TmScS₃ (#161), (011̄2) face by an ML model of the study of adsorption in HSE06 (starting from r2SCAN's structures) → adsorption energy of CO by HSE06 -0.54 eV
Zr4N3 (R3m), (11-20) surface by ML-r²SCAN → adsorption energy of F by r2SCAN -3.24 eV
barium manganese tungstate (#225), (1 1 0) face by ML-r²SCAN → adsorption energy of OH by r2SCAN -0.65 eV
Cr₂CoAl₂ (#127), (2 0 1) face by an ML model of the study of adsorption in HSE06 (starting from r2SCAN's structures) → adsorption energy of H by HSE06 -0.86 eV
CaHf₈S₁₆ (#164), (011̄1) face by an ML model of the study of adsorption in HSE06 (starting from r2SCAN+rVV10's structures) → adsorption energy of CO by HSE06 -0.79 eV
HfNiSi₃ (#65), (1 3 1) face by an ML model of the study of adsorption in HSE06+D4 (starting from r2SCAN's structures) → adsorption energy of O by HSE06+D4 -1.60 eV
AlTi₂ (#65), (1 1 0) face by an ML model of the study of adsorption in HSE06 (starting from r2SCAN's structures) → adsorption energy of N by HSE06 -2.68 eV
TeNb₄S₈ (#194), (0001) face by an ML model of the study of adsorption in HSE06 (starting from r2SCAN's structures) → adsorption energy of H2O by HSE06 -0.54 eV
ZrAl₃Si₂ (#12), (1 1 3̄) face by ML-r²SCAN → adsorption energy of S by r2SCAN -1.97 eV
Pd₂P (#139), (1 0 1) face by ML-r²SCAN → adsorption energy of S by r2SCAN -0.55 eV
Mn₃ReSb₈ (#12), (2 0 1̄) face by an ML model of the study of adsorption in HSE06 (starting from r2SCAN's structures) → adsorption energy of H by HSE06 -0.01 eV
DyTm3Hg4 (Im-3m), (111) surface by an ML model of the study of adsorption in HSE06+D4 (starting from r2SCAN's structures) → adsorption energy of NH3 by HSE06+D4 -1.23 eV
Nb₁₂Zn₃Al (#47), (1 1 2) face by ML-r²SCAN → adsorption energy of F by r2SCAN -2.39 eV
WLa2Ge (Cmcm), (010) surface by ML-RPBE → adsorption energy of O by RPBE -1.84 eV
Zr₃SnC₂ (#194), (101̄0) face by ML-r²SCAN → adsorption energy of C by r2SCAN 2.20 eV
titanium trialuminide (#139), (0 0 1) face by ML-r²SCAN → adsorption energy of OOH by r2SCAN 2.26 eV